A fitted model's guesses for known or invented materials.

ZrNiCu (Cmcm); ML-r2SCAN; absorptance averaged over the solar spectrum in the opaque limit: 41.1 %
Mg$_{3}$Sn$_{2}$ (P4/mbm); ML-r2SCAN; absorptance averaged over the solar spectrum in the opaque limit: 34.5 %
PrNiSi (P4/nmm); ML-r2SCAN; absorptance averaged over the solar spectrum in the opaque limit: 47.3 %
Si$_{2}$C (P6$_{3}$/mmc); ML-r2SCAN; absorptance averaged over the solar spectrum in the opaque limit: 64.6 %
AgRu$_{2}$ (P6$_{3}$/mmc); ML-r2SCAN; absorptance averaged over the solar spectrum in the opaque limit: 28.8 %
TiTa$_{4}$Nb$_{4}$ (I4/mmm); ML-r2SCAN; absorptance averaged over the solar spectrum in the opaque limit: 31.5 %
OCu$_{2}$Si$_{2}$ (I4/mmm); ML-r2SCAN; absorptance averaged over the solar spectrum in the opaque limit: 41.4 %
Y$_{2}$MgPd$_{3}$Ge$_{4}$ (P$\bar{4}$m2); ML-r2SCAN; absorptance averaged over the solar spectrum in the opaque limit: 42.6 %
BaTe9P27 (P4/ncc); ML-r2SCAN+rVV10; absorptance averaged over the solar spectrum in the opaque limit: 62.9 %
MgCuNiBi$_{6}$ (Pmn2$_{1}$); ML-r2SCAN+rVV10; absorptance averaged over the solar spectrum in the opaque limit: 29.7 %
ScNiRh5P2 (P4/mmm); ML-r2SCAN; absorptance averaged over the solar spectrum in the opaque limit: 37.9 %
TaVB (P4$_{2}$/mnm); ML-r2SCAN; absorptance averaged over the solar spectrum in the opaque limit: 42.5 %
ScRu$_{2}$NbSr (P4/mmm); ML-r2SCAN; absorptance averaged over the solar spectrum in the opaque limit: 46.2 %
La$_{2}$Rh$_{4}$PtC$_{3}$ (P$\bar{4}$m2); ML-r2SCAN; absorptance averaged over the solar spectrum in the opaque limit: 44.8 %
Ti$_{2}$GaV (P4/mmm); ML-r2SCAN; absorptance averaged over the solar spectrum in the opaque limit: 46.3 %
HfTa$_{4}$Mn$_{5}$ (P4/mmm); ML-r2SCAN; absorptance averaged over the solar spectrum in the opaque limit: 44.5 %
Au$_{4}$Cr$_{3}$ (I4/mmm); ML-r2SCAN; absorptance averaged over the solar spectrum in the opaque limit: 39.8 %
Ca$_{2}$Zn$_{6}$Li (P$\bar{3}$m1); ML-r2SCAN; absorptance averaged over the solar spectrum in the opaque limit: 19.9 %
Ca$_{3}$Ni$_{9}$GeC$_{2}$ (P$\bar{3}$m1); ML-r2SCAN; absorptance averaged over the solar spectrum in the opaque limit: 43.2 %
ScHfN$_{2}$ (Pmmn); ML-r2SCAN; absorptance averaged over the solar spectrum in the opaque limit: 28.8 %
Sc$_{2}$RhAl (P4/nbm); ML-r2SCAN; absorptance averaged over the solar spectrum in the opaque limit: 45.2 %
Mn2Pt5Sn (Pbam); ML-r2SCAN; absorptance averaged over the solar spectrum in the opaque limit: 38.1 %
Cu$_{2}$SnC$_{2}$ (I4/mmm); ML-r2SCAN; absorptance averaged over the solar spectrum in the opaque limit: 44.1 %
LiMgNi$_{2}$Al$_{3}$ (I4mm); ML-r2SCAN; absorptance averaged over the solar spectrum in the opaque limit: 35.1 %
Ba2Ga15Sn2 (Cmmm); ML-r2SCAN; absorptance averaged over the solar spectrum in the opaque limit: 23.3 %
Pr$_{3}$Al$_{2}$In$_{2}$Si$_{4}$ (R3m); ML-r2SCAN; absorptance averaged over the solar spectrum in the opaque limit: 43.4 %
Sr$_{2}$IrPtSn$_{4}$ (Amm2); ML-r2SCAN; absorptance averaged over the solar spectrum in the opaque limit: 47.4 %
La$_{3}$Y$_{3}$PtAu (P$\bar{6}$2m); ML-r2SCAN; absorptance averaged over the solar spectrum in the opaque limit: 38.4 %
SiCoCu$_{2}$ (R3m); ML-r2SCAN; absorptance averaged over the solar spectrum in the opaque limit: 40.4 %
LaAgZn$_{3}$ (Pm); ML-r2SCAN; absorptance averaged over the solar spectrum in the opaque limit: 34.4 %
Ag$_{2}$Pd$_{5}$Si$_{2}$ (P$\bar{1}$); ML-r2SCAN; absorptance averaged over the solar spectrum in the opaque limit: 37.7 %
Mg$_{6}$Al$_{4}$Cu$_{3}$Ag$_{5}$Pd$_{4}$ (Immm); ML-r2SCAN; absorptance averaged over the solar spectrum in the opaque limit: 23.8 %